A fitted model's guesses for real and hypothetical materials.

ML-HSE predicts that Ag2GeTe2Se (Imm2) has a predicted band gap of 0.1 eV. ML-r2SCAN and HSE06 gives SrY2O4 (Fd-3m) an electronic permittivity of 3.3. ML-r²SCAN gives monoclinic Ag16PbGe15 (Cm, no. 8) a bulk modulus of 72 GPa. ML-HSE06 + spin-orbit coupling predicts that In0.125Al0.875P0.25Sb0.75/GaAs0.1875P0.1875Sb0.625 on InP(001) (remark: this method failed a lab check) has an electron barrier from the first layer into the second of -0.2 eV. ML-r²SCAN gives Nb3Al2N (P4132) a plasma frequency of 1.8 eV. ML-r2SCAN+rVV10 predicts that trigonal Y2In2Se5 (P3m1, no. 156) has a predicted band gap of 0.6 eV. ML-r²SCAN predicts that Se in dilute solid solution in Ag has a heat of solution from its element of 0.1 eV. ML-r²SCAN predicts that orthorhombic Zr2Sn (Pnma, no. 62) has a plasma frequency of 2.3 eV. ML-r²SCAN predicts that non-crystalline Nb4B96 (at.%) (remark: a learned potential made the glass) has a density of 4.8 g/cm³. ML-r2SCAN with HSE06 band edges gives CdZnTe2(001) covered by Fe3Ga (remark: this method failed a lab check) an electron barrier of 0.8 eV. ML-r²SCAN gives Mo and S on each other's sites in MoAuAsS (R3m) (charge: 0) an energy to exchange two nearby atoms of 6.7 eV. ML-r²SCAN predicts that the (110) surface of Er4Ni13C4 (Cmmm) has a work function of 3.8 eV.